# Predictions of a model fitted to DFT

ML-r²SCAN run on KCuPtS₃ [C2/m, #12] finished: valence-band hole effective mass = 1.65 m₀
ML-r²SCAN run on Lu₃Zr–amorphous ZrO₂ interface, with 7 O/nm² at the interface (remark: a learned potential made the glass) finished: unrelaxed work of adhesion = 4.26 J m⁻²
ML-r²SCAN run on amorphous SiO2/HfO2 with an oxide layer of Po, at 3.6×10¹⁴ cations/cm² (remark: a learned potential made the glass; this method failed a lab check; the HfO2 is largely crystalline) finished: threshold voltage shift = -0.844 V
ML-GW (G₀W₀@r²SCAN) run on K3NaFeWO8 [P3m1] finished: predicted E_gap = 4.33 eV
ML-r²SCAN run on Ru [P63/mmc], dilute Sn solute finished: solution energy E_sol (elemental solute reference) = 0.83 eV
ML-r²SCAN+rVV10 with HSE06 band edges run on NbSb₂(201̄)/hexagonal MoTe₂(0001) interface (remark: this method failed a lab check) finished: n-type barrier height = 0.65 eV
ML-r²SCAN+rVV10 run on amorphous Sn41Zn38Ge21 oxide (remark: a learned potential made the glass) finished: gravimetric density = 5.84 g/cc
ML-HSE06 run on HgCdTeSe [R3m, #160], La_Hg center (remark: further charges may be stable) finished: (1+/0) CTL above the VBM = 0.38 eV
ML-r²SCAN run on amorphous Al₂O₃/TiO₂-doped SiO₂ (17.6 mol% Al₂O₃ and 7.1 mol% TiO₂) (remark: a learned potential made the glass) finished: predicted energy gap including band tails = 3.34 eV
ML-DD-r²SCANH with spin-orbit coupling run on TaNbIn₂W₂O₁₄ [P3̄, #147] finished: predicted E_gap = 5.09 eV
ML-r²SCAN run on titanium [P6/mmm, #191], dilute-limit Sb incorporation finished: solution energy E_sol (elemental solute reference) = -1.33 eV
ML-r²SCAN+rVV10 run on Pm-3m ScPt3(110) on Cmc21 Rb2Se3(010) (remark: this method failed a lab check) finished: work per unit area to separate the interface into two free surfaces = 1.74 J m⁻²
ML-r²SCAN run on Cu₂InSbS₄ [Cm, #8] finished: valence-band hole effective mass = 0.99 m₀
ML-r²SCAN run on Sr₅Hf₃Cr₂Pt₅ [R3̄m, #166] finished: predicted E_gap = 0.00 eV
ML-r²SCAN run on amorphous Si83Al17 oxynitride with 58% N (remark: a learned potential made the glass) finished: ε(0) = 7.29
ML-r²SCAN+U and HSE06 run on BaCuNiF₆ [C2, #5] finished: static relative permittivity = 7.2
ML-HSE06+SOC run on AlGaAs (56.25% Al)/AlSb, (001) orientation, at the in-plane lattice constant of In₀.₂₅Al₀.₇₅As (remark: this method failed a lab check) finished: CBO (AlSb relative to Al₀.₅₆₂₅Ga₀.₄₃₇₅As) = -0.10 eV
ML-r²SCAN+rVV10 with HSE06 band edges run on YSe(100)/AlGaN₂(010) [wurtzite (10-10)] interface (remark: this method failed a lab check) finished: n-type barrier height = 1.70 eV
ML-r²SCAN with HSE06 band edges run on NbIr3 on SiGe(110) (remark: this method failed a lab check) finished: n-type barrier height = 0.72 eV
ML-HSE06 run on Lu2SeS2 [P3121] finished: ε∞ = 5.98
ML-r²SCAN+rVV10 run on amorphous Ge18P14Si13Te55 (remark: a learned potential made the glass) finished: Young's modulus E = 22.5 GPa
ML-r²SCAN run on ThRu₃H₂ [P6/mmm, #191], (112̄1) surface plane finished: γ_surf = 1.64 J m⁻²
ML-r²SCAN+rVV10 run on Ag2HgGeTe2S2 [C2], neutral Ag vacancy, Ag-rich finished: energy of formation = 0.39 eV
ML-r²SCAN run on Sr₂Pt₂Se [Immm, #71] finished: predicted E_gap = 0.00 eV
ML-r²SCAN+rVV10 run on Ba₄CuNiSb₄ [Pbcm, #57] (remark: without LO-TO splitting) finished: maximum zone-center phonon frequency (no LO-TO splitting) = 205 cm⁻¹
ML-r²SCAN run on CrRh₃Ir₁₂ [P4/mmm, #123] finished: shear modulus of elasticity = 227 GPa
ML-r²SCAN+rVV10 with HSE06 band edges run on NiAl(110)/LiTaO₃(101̄0) (lithium niobate type) finished: n-type barrier height = 1.10 eV
ML-r²SCAN+rVV10 with HSE06 band edges run on Ag₂ZnSiS₄(010)/BaMoO₄(001) interface finished: VBO (Ag₂ZnSiS₄ relative to BaMoO₄) = 2.28 eV
ML-r²SCAN with HSE06 band edges run on Mg₂Er/InGaP₂(001) (remark: this method failed a lab check; 4f levels left out) finished: n-type barrier height = 0.51 eV
ML-HSE06 run on amorphous Si₀.₇₆Ti₀.₂₄O₂ (remark: a learned potential made the glass) finished: predicted energy gap including band tails = 5.01 eV
ML-r²SCAN+D3 run on amorphous As20Sb15Ge8S27Se30 (remark: a learned potential made the glass) finished: predicted electronic gap not counting tail states = 1.84 eV
ML-r²SCAN run on Ti₅MnCu₃Sb₄ [Imm2, #44] finished: predicted E_gap = 0.00 eV